Machine-learning estimates for known or invented materials (not simulated directly)

Within ML-r²SCAN+rVV10 with HSE06 band edges, ZrSiS/1L-WS₂ (remark: this method failed a lab check) is found to have a Φ_Bn of 1.09 eV.
Within ML-DFT (r2SCAN), the (010) surface of NiAgSb4 (space group P21/c) is found to have a vacuum work function of 4.52 eV.
A N(Te) center in InTe (space group P6₃/mmc, no. 194) was studied in ML-r²SCAN+rVV10 with HSE06 band edges (remark: further charges may be stable), where its charge-state transition level (-/0) referenced to the VBM equals 0.06 eV.
Rh(001) on Si-ended Ti3SiC2(0001) (312 MAX structure) was studied in ML-r²SCAN+rVV10 (remark: this method failed a lab check), where its reversible work per unit area to separate the interface into two free surfaces equals 5.44 J/m^2.
Al(001) deposited on MoSi₂(101) was studied in ML-r²SCAN+rVV10 (remark: this method failed a lab check), where its reversible work per unit area to separate the interface into two free surfaces equals 2.54 J/m^2.
Within ML-r²SCAN+rVV10, amorphous Al57Si33Hf10 oxynitride with 33% N (remark: a learned potential made the glass) is found to have a ΔE_form of -2.49 eV atom⁻¹.
Within ML-DFT (r2SCAN), a (022̄1)-oriented PtSiO₄ surface (space group P3₁21, no. 152) is found to have an E_vac − E_VBM of 7.14 eV.
a (113)-oriented NbMoIr₂ surface (space group P4/mmm, no. 123) was studied in ML-DFT (r2SCAN), where its E_surf equals 2.92 J/m^2.
Lu on Y's site in YLuO3 (space group Pnma) (in the growth that favours it most) was studied in ML-r²SCAN with HSE06 band edges (remark: further charges may be stable), where its formation energy ΔE_f with the Fermi level at the center of the bandgap equals 0.22 eV.
Within ML-DFT (r2SCAN), La6AlN8 (space group Fm-3m) is found to have a bulk modulus B of 122 GPa.
Co₂Si(101) [Pnma] deposited on Ni₃Ge(111) [Pm3̄m] was studied in ML-r²SCAN+rVV10 (remark: this method failed a lab check), where its work per unit area to separate the interface into two free surfaces equals 4.32 J/m^2.
Within ML-r²SCAN+rVV10, Ga4Sb3P (space group I-42m) is found to have an isotropic average of the lattice thermal conductivity tensor at room temperature without isotopic disorder (phonon Boltzmann equation, r2SCAN meta-GGA) of 22.1 W m⁻¹ K⁻¹.